Estimated by a model fitted to DFT

We ran ML-r2SCAN+rVV10 on cubic InP(110) on top of SnSe(010) [Cmcm] and found that its separation work is 0.42 J/m^2.

When cubic NbC(100) on top of tetragonal Hf3Ge2(100) is calculated with ML-r2SCAN+rVV10, the separation work is 2.9 J/m^2.

We ran ML-r2SCAN+rVV10 on P63/mmc Sc2O2S(0001) on R-3m B6P(10-11) and found that its separation work is 1.73 J/m^2.

When orthorhombic CoB(110) on top of tetragonal TaMoN(001) is calculated with ML-r2SCAN+rVV10, the separation work is 2.42 J/m^2.

We ran ML-r2SCAN+rVV10 on Ibam SiS2(110) on Pm-3m K3OI(100) and found that its separation work is 0.44 J/m^2.

We ran ML-r2SCAN+rVV10 on trigonal Ni2In3(01-11) on top of InSe(0001) [P-6m2] (remark: this method failed a lab check: work of separation) and found that its separation work is 0.45 J/m^2.

When Ibam Ba2ZnSb2(010) on P-421m BaS3(001) is calculated with ML-r2SCAN+rVV10, the separation work is 0.54 J/m^2.

When tetragonal PrSF(001) on top of tetragonal Cu2CdSnTe4(001) is calculated with ML-r2SCAN+rVV10, the separation work is 0.43 J/m^2.

When tetragonal InGaSb2(001) [zincblende (100)] on top of TiO2(100) [P42/mnm] is calculated with ML-r2SCAN+rVV10, the separation work is 0.54 J/m^2.

We ran ML-r2SCAN+rVV10 on cubic ZrN(100) on top of monoclinic La2SiO5(100) (remark: this method failed a lab check: work of separation) and found that its separation work is 1.59 J/m^2.

We ran ML-r2SCAN+rVV10 on trigonal Co2AlSi2(0001) on top of orthorhombic TiGe2(010) and found that its separation work is 2.08 J/m^2.

We ran ML-r2SCAN+rVV10 on tetragonal Ga2AsP(100) [zincblende (110)] on top of hexagonal Li3As(10-10) and found that its separation work is 0.71 J/m^2.

When cubic YMg(100) on top of cubic LaSn3(100) is calculated with ML-r2SCAN+rVV10, the separation work is 2.37 J/m^2.

When cubic Mo(111) on top of tetragonal TaP(103) is calculated with ML-r2SCAN+rVV10, the separation work is 3.55 J/m^2.

We ran ML-r2SCAN+rVV10 on orthorhombic CoB(110) on top of tetragonal AlInP2(112) [zincblende (110)] (remark: this method failed a lab check: work of separation) and found that its separation work is 2.92 J/m^2.

We ran ML-r2SCAN+rVV10 on Cd(0001) on KBr(110) (rock salt structure) (remark: this method failed a lab check: a work of adhesion's change between two substrates) and found that its ideal work of separation (W_sep) is 0.32 J/m^2.